These calculated values have been blurred a little, so none is exact

approximate HSE06 run on monoclinic HfO2, Ba on Hf's site next to N on O's site (remark: Ba_Hf–N_O(+4) may not be converged; the host may rearrange around Ba_Hf–N_O(+4); the host may rearrange around Ba_Hf(+1); a lower state of Ba_Hf(+1) may be missing; the host may rearrange around N_O(+6); N_O(+6) may not be converged) finished: binding energy at E_F = the host's own trapped hole's level = 0.95 eV